Machine-learning estimates, not calculations

formula, theory, remark, interface separation energy [J/m²]
iridium (111) (Fm-3m)/Hf₅Si₃ (10-10) (P6₃/mcm) interface, ML-predicted r2SCAN+rVV10, -, 5.58
R-3m Y2C(0001) on Pm-3m HoHg(111), ML-predicted r2SCAN+rVV10, -, 2.17
MgPd (110) (Pm-3m)/Ta₅N₆ (0001) (P6₃/mcm) interface, ML-predicted r2SCAN+rVV10, -, 2.67
LaZn (110) (Pm-3m)/sodium (110) (Im-3m) interface, ML-predicted r2SCAN+rVV10, -, 0.76
P63/mmc Ti3AlC2(0001) on P-3m1 CaMg2Bi2(0001), ML-predicted r2SCAN+rVV10, this method failed a lab check: work of separation, 2.12
AlTi₄N₃ (0001) (P6₃/mmc)/indium fluoride (0001) (R-3c) interface, ML-predicted r2SCAN+rVV10, this method failed a lab check: work of separation, 4.82
zinc cyanamide (110) (I-42d)/MgO₂H₂ (0001) (P-3m1) interface, ML-predicted r2SCAN+rVV10, -, 0.42
SmRh (110) (Pm-3m)/lanthanum bismuthide (100) (Fm-3m) interface, ML-predicted r2SCAN+rVV10, -, 1.54
iron platinum (100) (P4/mmm)/hafnium silicate (101) (I4₁/amd) interface, ML-predicted r2SCAN+rVV10, this method failed a lab check: work of separation, 1.7
gallium antimonide (111)A (F-43m)/magnesium iodide (0001) (P-3m1) interface, ML-predicted r2SCAN+rVV10, -, 0.2
germanium (110) (Fd-3m)/lithium zinc nitride (110) (F-43m) interface, ML-predicted r2SCAN+rVV10, -, 1.46
tantalum dioxide (100) (P4₂/mnm)/PtIn₂ (111) (Fm-3m) interface, ML-predicted r2SCAN+rVV10, -, 0.49